crystal & functional & remark & Young's modulus [GPa] \\
\hline
amorphous Hf50Nb30Sr12Si8 oxide & ML-r2SCAN+rVV10 & a learned potential made the glass & 101 \\
amorphous In49Hf42Sb9 oxide & ML-r2SCAN+rVV10 & a learned potential made the glass & 121 \\
amorphous Ge17Sb15Te56Se12 & ML-r2SCAN+rVV10 & a learned potential made the glass & 19.9 \\
a-Al0.78Ta0.16W0.06 & ML-r2SCAN & a learned potential made the glass; the modulus is about 15% above a fully relaxed glass's & 132 \\
a-Fe0.72Co0.2B0.08 & ML-r2SCAN & a learned potential made the glass; the modulus is about 15% above a fully relaxed glass's & 155 \\
melt-quenched amorphous Al0.67La0.19Hf0.14O1.57 & ML-r2SCAN+rVV10 & a learned potential made the glass & 124 \\
melt-quenched amorphous silicon yttrium aluminum oxynitride (Y/(Si+Y+Al) = 0.2, Al/(Si+Y+Al) = 0.12, N/(N+O) = 0.64) & ML-r2SCAN+rVV10 & a learned potential made the glass & 166 \\
melt-quenched amorphous Hf0.84Zr0.12Ta0.04O2.02 & ML-r2SCAN+rVV10 & a learned potential made the glass & 149 \\
amorphous Ag88W8Sn4 oxide & ML-r2SCAN+rVV10 & a learned potential made the glass & 58 \\
melt-quenched amorphous silicon magnesium boron oxynitride (Mg/(Si+Mg+B) = 0.17, B/(Si+Mg+B) = 0.09, N/(N+O) = 0.31) & ML-r2SCAN+rVV10 & a learned potential made the glass & 114 \\
amorphous C68Si32 at 2.539 g/cm³ & ML-r2SCAN+rVV10 & a learned potential made the glass & 224 \\
melt-quenched amorphous silicon strontium oxynitride (Sr/(Si+Sr) = 0.29, N/(N+O) = 0.4) & ML-r2SCAN+rVV10 & a learned potential made the glass & 97 \\
melt-quenched amorphous Ge0.52Se0.3Si0.18 & ML-r2SCAN+rVV10 & a learned potential made the glass & 58 \\
melt-quenched amorphous Sb0.61Se0.23Hf0.16 & ML-r2SCAN+rVV10 & a learned potential made the glass & 38.3 \\
melt-quenched amorphous S0.56Ge0.23Sb0.21 & ML-r2SCAN+rVV10 & a learned potential made the glass & 22.4 \\
melt-quenched amorphous N0.82Zr0.12B0.06 & ML-r2SCAN & a learned potential made the glass; the modulus is about 15% above a fully relaxed glass's & 61 \\
amorphous B51Si37N12 at 2.175 g/cm³ & ML-r2SCAN+rVV10 & a learned potential made the glass & 145 \\
amorphous Si84N16 at 2.416 g/cm³ & ML-r2SCAN+rVV10 & a learned potential made the glass & 131 \\
melt-quenched amorphous Se0.81Ga0.13Sb0.06 & ML-r2SCAN+rVV10 & a learned potential made the glass & 17.5 \\
melt-quenched amorphous hafnium germanium oxynitride (Ge/(Hf+Ge) = 0.06, N/(N+O) = 0.17) & ML-r2SCAN+rVV10 & a learned potential made the glass & 154 \\
melt-quenched amorphous Ge0.69Ca0.18Hf0.08Te0.05O1.82 & ML-r2SCAN+rVV10 & a learned potential made the glass & 66 \\
melt-quenched amorphous Ti0.55Bi0.18Al0.16La0.11O1.78 & ML-r2SCAN+rVV10 & a learned potential made the glass & 102 \\
amorphous H39C24N10Si27 at 2.080 g/cm³ & ML-r2SCAN+rVV10 & a learned potential made the glass & 115 \\
a-Zr0.68Hf0.21Si0.11 & ML-r2SCAN & a learned potential made the glass; the modulus is about 15% above a fully relaxed glass's & 86 \\
melt-quenched amorphous Se0.64Y0.36 & ML-r2SCAN+rVV10 & a learned potential made the glass & 49.2 \\
melt-quenched amorphous Hf0.82Nb0.13Si0.05O2.06 & ML-r2SCAN+rVV10 & a learned potential made the glass & 136 \\
melt-quenched amorphous Si0.45Ge0.3Sn0.13Zn0.12O1.88 & ML-r2SCAN+rVV10 & a learned potential made the glass & 62 \\
melt-quenched amorphous silicon boron germanium oxynitride (B/(Si+B+Ge) = 0.31, Ge/(Si+B+Ge) = 0.04, N/(N+O) = 0.56) & ML-r2SCAN+rVV10 & a learned potential made the glass & 141 \\
melt-quenched amorphous Te0.42Sb0.39In0.1Ge0.09 & ML-r2SCAN+rVV10 & a learned potential made the glass & 26.5 \\
melt-quenched amorphous Si0.44F0.29N0.15C0.12 (ρ = 2.910 g/cm³) & ML-r2SCAN+rVV10 & a learned potential made the glass & 205 \\
melt-quenched amorphous Sb0.39Se0.29As0.2Zr0.12 & ML-r2SCAN+rVV10 & a learned potential made the glass & 32.2 \\
a-Nb0.39B0.31In0.3 & ML-r2SCAN+rVV10 & a learned potential made the glass & 114 \\